{"compound": "K7RaLu2B15O30", "space_group": "R32", "method": "ML-DFT-r2SCAN", "hole mass [m_e]": 4.4}
{"compound": "KSi2LaO6", "space_group": "P212121", "method": "ML-DFT-r2SCAN", "hole mass [m_e]": 10.6}
{"compound": "RbNa2AsS4", "space_group": "I-42m", "method": "ML-r²SCAN+rVV10", "hole mass [m_e]": 2.30}
{"compound": "MgBeAl4Si2N8", "space_group": "Pm", "method": "ML-DFT-r2SCAN", "hole mass [m_e]": 2.01}
{"compound": "erbium bismuth vanadium oxide (ErBi3V4O16)", "space_group": "C222", "method": "ML-DFT-r2SCAN", "hole mass [m_e]": 1.76}
{"compound": "sodium tin nitride (Na2SnN2)", "space_group": "P-3m1", "method": "ML-r²SCAN+rVV10", "hole mass [m_e]": 1.83}
{"compound": "rubidium platinum fluoride (RbPtF4)", "space_group": "Pmma", "method": "ML-r²SCAN+U", "hole mass [m_e]": 1.80}
{"compound": "Ag5B3TeF18", "space_group": "I4/m", "method": "ML-DFT-r2SCAN", "hole mass [m_e]": 17.8}
{"compound": "K3Y3Sb3H12ClO19", "space_group": "P-1", "method": "ML-DFT-r2SCAN", "hole mass [m_e]": 20.0}
{"compound": "Zn3AsP", "space_group": "I-43m", "method": "ML-DFT-r2SCAN", "hole mass [m_e]": 0.38}
{"compound": "SrSbAsS6", "space_group": "P312", "method": "ML-DFT-r2SCAN", "hole mass [m_e]": 1.99}
{"compound": "gadolinium magnesium manganese hydride (GdMg2MnH8)", "space_group": "P-1", "method": "ML-DFT-r2SCAN", "hole mass [m_e]": 3.4}